Surrogate-model predictions

| Crystal | Theory | Separation work [J/m^2] |
|---|---|---|
| film of cubic Na$_2$Se(111) on trigonal CaCd$_2$Sb$_2$(01$\bar{1}$1) | ML-estimated r²SCAN+rVV10 | 0.21 |